{"formula": "Mg2Ga2S5", "sg": "P-3m1", "case": "Ga migration by the interstitial mechanism, charge: 2, path: the easiest", "xc": "ML-r2SCAN+rVV10 on a learned potential's paths", "migration barrier [eV]": 0.80}
{"formula": "Ag3Mg3BSb4", "sg": "Pmn21", "case": "migration of the B vacancy, ion charge: 3, path: the easiest", "xc": "ML-r2SCAN on a learned potential's paths", "migration barrier [eV]": 1.26}
{"formula": "YZr2", "sg": "I4/mmm", "case": "migration of the Zr vacancy, path: the easiest", "xc": "ML-r2SCAN on a learned potential's paths", "migration barrier [eV]": 0.50}
{"formula": "Sr6CuSb2", "sg": "P-62m", "case": "Sr migration by the vacancy mechanism, path: the easiest", "xc": "ML-r2SCAN+rVV10 on a learned potential's paths", "migration barrier [eV]": 0.48}
{"formula": "RhRuSb", "sg": "F-43m", "case": "Rh migration by the interstitial mechanism, path: the easiest", "xc": "ML-HSE06 on a learned potential's paths", "migration barrier [eV]": 0.80}
{"formula": "Pd7Au", "sg": "Fm-3m", "case": "migration of the Pd vacancy, path: the easiest", "xc": "ML-r2SCAN on a learned potential's paths", "migration barrier [eV]": 0.97}
{"formula": "Li2CeNbS3O2", "sg": "P63/mmc", "case": "O migration by the vacancy mechanism, charge: -2, path: the easiest", "xc": "ML-r2SCAN+rVV10 on a learned potential's paths", "migration barrier [eV]": 1.19}
{"formula": "Sn3Zn2O8", "sg": "C2/m", "case": "interstitial O diffusion, ion charge: -2, path: the easiest", "xc": "ML-HSE06 on a learned potential's paths", "migration barrier [eV]": 1.12}